Machine-learning estimates for real and hypothetical materials:

With ML-r2SCAN+rVV10, we obtain for Na2Li3Al5Se10 in Pmm2 an isotope-pure κ_ph at T = 300 K, averaged over directions (BTE, r2SCAN) of 3.8 W m-1 K-1. With ML-HSE06, we obtain for Sc7HfP7O29(CO3) in Cm, no. 8 a predicted bandgap of 6.07 eV. With ML-r2SCAN, we obtain for NaLiV6Sb8Rh8 in P-43m, no. 215 a high-frequency dielectric constant of 22.8. Calculations on BaCa14Mg in Amm2 with ML-r2SCAN yield an E_f of 0.04 eV per atom.